A fitted model's guesses for known or invented materials (not simulated directly).

compound	symmetry	method	remark	result
amorphous 64.2MgO·30.5SiO₂·5.3Ta₂O₅	-	an ML model of a learned potential	-	mass density 3.59 g cm⁻³
amorphous 68.6La₂O₃·17.1Al₂O₃·4.8Nb₂O₅·9.5TiO₂	-	ML-r2SCAN+rVV10	a learned potential made the glass	mass density 5.70 g cm⁻³
KTiPH₂WO₉	Pc	ML-r2SCAN+U	-	electron effective mass 3.4 m₀
CsY5O8	C2/m	ML-DFT-r2SCAN	-	electron effective mass 0.85 m₀